Machine-learning estimates, not calculations

{"compound": "Pm-3m YbPd(111) on Fd-3m LaPt2(111)", "method": "ML-r2SCAN+rVV10", "W_sep [J/m^2]": 2.79}
{"compound": "trigonal CaCd2As2(0001) on cubic PbSe(111)", "method": "ML-r2SCAN+rVV10", "W_sep [J/m^2]": 0.63}
{"compound": "Pm-3m TaIr3(111) on Pm-3m HfIr3(100)", "method": "ML-r2SCAN+rVV10", "W_sep [J/m^2]": 5.63}
{"compound": "rhombohedral CdCl2(0001) on trigonal Pr2O2S(0001)", "method": "ML-r2SCAN+rVV10", "W_sep [J/m^2]": 0.5}
{"compound": "trigonal BaMg2As2(0001) on tetragonal BaTiO3(210)", "method": "ML-r2SCAN+rVV10", "W_sep [J/m^2]": 1.32}
{"compound": "Ti(0001) on NbSi2(11−21) (C40 structure)", "method": "ML-r2SCAN+rVV10", "remark": "this method has passed no lab check, and failed one on pairs that react", "W_sep [J/m^2]": 4.37}
{"compound": "C2/c ZnSiO3(100) on Pnma LaCrO3(110)", "method": "ML-r2SCAN+rVV10", "W_sep [J/m^2]": 1.8}
{"compound": "hexagonal LaGa2(10-12) on cubic TmAu(111)", "method": "ML-r2SCAN+rVV10", "W_sep [J/m^2]": 2.29}
{"compound": "fluorite-type PrH2(110) on L12 ScRh3(111)", "method": "ML-r2SCAN+rVV10", "W_sep [J/m^2]": 2.59}
{"compound": "Td-WTe2(001) on rhombohedral AgScO2(11-20)", "method": "ML-r2SCAN+rVV10", "remark": "this method failed a lab check: work of separation", "W_sep [J/m^2]": 0.43}
{"compound": "hexagonal ZrNi3(0001) on CaCu5-type YCo5(11-21)", "method": "ML-r2SCAN+rVV10", "W_sep [J/m^2]": 3.89}
{"compound": "cubic Nb3Ge(111) on tetragonal ZrO2(101)", "method": "ML-r2SCAN+rVV10", "remark": "this method failed a lab check: work of separation", "W_sep [J/m^2]": 1.97}
{"compound": "delafossite PtCoO2(0001) on rhombohedral RbLuO2(0001)", "method": "ML-r2SCAN+rVV10", "remark": "this method failed a lab check: work of separation", "W_sep [J/m^2]": 1.45}
{"compound": "trigonal Li2ZrF6(10-11) on trigonal CdAs2O6(10-11)", "method": "ML-r2SCAN+rVV10", "W_sep [J/m^2]": 0.98}
{"compound": "tetragonal YSi2(001) on hexagonal VP(10-10)", "method": "ML-r2SCAN+rVV10", "W_sep [J/m^2]": 2}
{"compound": "P63/m Si3N4(10-10) on F-43m BP(110)", "method": "ML-r2SCAN+rVV10", "W_sep [J/m^2]": 2.22}